Surrogate-model predictions for real and hypothetical materials (not calculations)

Formula	Symmetry	System	Theory	Remark	Result
Ga2Ir5Si	#55	-	ML-r²SCAN	-	ρ(300 K) 61 μΩ-cm
Nb3Te contact to InP(110)	-	-	ML-r²SCAN with HSE06 band edges	this method failed a lab check	ΦBn 0.37 eV
AlK2RbF6	#14	(1 1 -1) face	ML-r²SCAN+rVV10	-	E_surf 0.45 J/m2
amorphous Sc0.6P0.4O1.16N0.5 on Ga2AsSb	-	-	ML-r²SCAN with hybrid band edges	a learned potential made the glass; this method failed a lab check	electron injection barrier 2.76 eV
GaAs0.125P0.875/GaAs0.5625Sb0.4375, coherently strained to (001)-oriented GaAs	-	-	ML-HSE06 with spin–orbit coupling	this method failed a lab check	valence band step from GaAs0.5625Sb0.4375 to GaAs0.125P0.875 -0.82 eV
MoCd3	#225	-	ML-r²SCAN	-	bulk modulus B 94 GPa
Ta6PbCs2Cl18	#148	-	ML-r²SCAN	-	hole effective mass mp* 6.7 mₑ
I-42d ZnSnP2(110) on F-43m AlP(110)	-	-	ML-r²SCAN+rVV10 with HSE06 band edges	-	valence band step from AlP to ZnSnP2 0.76 eV
monolayer HfS2 on Zn(0001)	-	-	ML-r²SCAN+rVV10 with HSE06 band edges	this method failed a lab check	ΦBn 0.27 eV
RuBiSe	#14	arsenic dopant on a selenium site (As_Se)	ML-r²SCAN with HSE06 band edges	further charges may be stable	trap level Et − Ev (0/−) 0.02 eV
Cs5BiMo4O16	C2/c	C on O's site	ML-DD-RSH-CAM	further charges may be stable	trap level Et − Ev (0/−) 4.36 eV
Au2TlKCl6	#148	-	ML-r²SCAN+rVV10	-	estimated bandgap 1.53 eV
Cu2O(SeO3)	P21/c	-	ML-r²SCAN0	-	high-frequency dielectric constant 3.69
amorphous Al19.6W9.3La5.5O65.6	-	-	ML-r²SCAN with HSE06's shift	a learned potential made the glass; this method failed a lab check	estimated Tauc gap 4.42 eV
double-layer MgCu3Sb2(OH)6	-	-	ML-r²SCAN+rVV10	this method failed a lab check	interlayer separation energy 0.588 J/m2
TiC(100)/single-layer WSi2N4	-	-	ML-r²SCAN+rVV10	-	energy per unit area to separate the interface into unrelaxed slabs 0.40 J/m2
NiTl3K3F8	#166	-	ML-HSE	-	high-frequency dielectric constant 2.60
CsMg3CdAs3	Pmm2	-	ML-HSE	-	estimated bandgap 1.60 eV
amorphous Hf17.4Si11.9Y4.8O65.9	-	-	ML-r²SCAN	a learned potential made the glass	low-frequency dielectric constant 12.4
ScGa contact to Cd2SeTe(001)	-	-	ML-r²SCAN	-	interfacial energy σ -0.78 J/m2
ZrSm2S5	#62	neutral missing sulfur atom (V_S), sulfur chemical potential at its upper limit	ML-r²SCAN	-	formation energy E_f 3.46 eV
CrZrLaGe2	#119	-	ML-r²SCAN	-	ωp 2.12 eV
NiPSe4·H2Se	#15	-	ML-r²SCAN+U	-	hole effective mass mp* 1.86 mₑ
Y5Co2Ge	I4/mcm	-	ML-r²SCAN	-	ρ(300 K) 146 μΩ-cm
Sn2CdAgBr11	#12	-	ML-r²SCAN	-	estimated bandgap 1.37 eV
Ga4Zn3PdSr2	#115	-	ML-r²SCAN	-	ωp 5.39 eV
Zr3CTe	#63	(0 0 1) face	an ML model of the study of adsorption in HSE06+D4 (starting from r²SCAN's structures)	-	adsorption energy ΔE_O calculated with HSE06+D4 -3.44 eV
Ta3Sb contact to GaP(001)	-	-	ML-r²SCAN with HSE06 band edges	this method failed a lab check	ΦBn 1.15 eV
amorphous Te70Sr17Al13 oxynitride with 7% N	-	-	ML-r²SCAN	a learned potential made the glass	formation energy per atom -1.82 eV/atom
NiSi2 contact to 3C-SiC(110)	-	-	ML-r²SCAN with HSE06 band edges	this method failed a lab check	ΦBn 0.46 eV
Ni2Np	#129	-	ML-r²SCAN+rVV10	-	ωp 2.43 eV
Tl3Pt deposited on a-Al2O3	-	-	ML-r²SCAN	a learned potential made the glass	work per unit area to separate the interface without relaxation 0.30 J/m2